# Surrogate-model predictions (not calculations)

With ML-r2SCAN+rVV10, we obtain for Tl2P2S6 (Immm) (at 300 K) a Wigner coherence term as a percentage of total κ_L of 26.7.

Calculations on GaNi₁₄Cu (Cmmm) with ML-r2SCAN yield a transport spin polarisation of 52 %.